# Properties predicted by machine learning (not first-principles results)

At the ML-r²SCANh level, Sc7Al24PN32 (Cmm2) shows a predicted bandgap of 1.65 eV.